All results below come from a machine-learned surrogate that estimates what the named method would give; none is a calculation or measurement. Some random noise has been added.

For a chlorine interstitial defect next to a carbon interstitial defect (Clᵢ–Cᵢ) in tetragonal OSn, the surrogate hybrid DFT (HSE06) complex binding energy for neutral pair from neutral constituents (positive = bound) is 0.20 eV.
At the surrogate DFT (r2SCAN) level, the segregation energy per dopant atom for interstitial Na at the interface of Zr<sub>5</sub>Ge<sub>3</sub> on Si(111) (remark: an idealized interface) is about -1.6 eV.
When Zr at an interstitial site at the boundary between Si(110) and a film of W (remark: an idealized interface) is treated with surrogate DFT (r2SCAN), the segregation energy per dopant atom is -2.9 eV.
Here the dopant segregation energy for the Pd_i defect at an interface site in the a-Y<sub>0.9</sub>Hf<sub>0.1</sub>O<sub>1.55</sub>/SiGe<sub>3</sub>(001) stack (remark: an idealized interface; a learned potential made the glass) is given by surrogate DFT (r2SCAN) as -0.81 eV.
In surrogate hybrid DFT (HSE06), the attachment energy (one extra neutral interstitial joining a neutral cluster, positive if bound) associated with the Li interstitial held at a vacancy with one Si on neighbouring lattice sites in diamond-cubic Ge (Fd-3m) is 2.2 eV.
Surrogate DFT (r2SCAN) predicts the segregation energy (negative when the best interface site is more stable than a site inside the semiconductor) for S occupying one Si site at the plane of contact between Ti<sub>5</sub>Si<sub>3</sub> (Mn5Si3 type) and SiGe(100) (remark: an idealized interface) to be about -3.6 eV.
The surrogate hybrid DFT (HSE06) data give the binding energy of the complex (positive = bound) for neutral defects for Ge-site B complexed with B at an interstitial site in zinc-blende Si0.5Ge0.5 (ordered alloy) as 2.1 eV.
Our surrogate DFT (r2SCAN) estimate of the segregation energy (minimum dopant energy over interface sites minus its energy within the semiconductor) for the In-on-Si substitution at the plane of contact between CaGe and Si(100) (remark: an idealized interface) is about -0.8 eV.
Question: For Mg on the Si sublattice at the junction of Pt<sub>3</sub>Ga (relaxed from COD 1523390) and Si(100) (remark: an idealized interface), what is the segregation energy per dopant atom in surrogate DFT (r2SCAN)? Answer: -3.0 eV.
We consider Nb(110)/LaScO<sub>3</sub>(010) (orthorhombic perovskite structure) with C impurities at 1.2e15 cm⁻² between film and substrate (remark: not checked against measurements), for which the surrogate DFT (r2SCAN) impurity-modified work of separation is 1.94 J m-2.
Surrogate DFT (r2SCAN) interface segregation energy (referenced to the dopant inside the semiconductor, negative if the best interface site attracts it) for substitutional Te at the buried interface of TaS<sub>2</sub>-covered Si(100) (remark: an idealized interface): -1.6 eV.
Surrogate DFT (r2SCAN) interface segregation energy (referenced to the dopant inside the semiconductor, negative if the best interface site attracts it) for substitutional Se in the interfacial region of SrSi/Si(110) (remark: an idealized interface): about -3.0 eV.
Density functional theory with surrogate hybrid DFT (HSE06) puts the E$_{bind}$ (isolated defects minus complex) for neutral defects for the S interstitial next to the Al interstitial in diamond (C) at 4.34 eV.
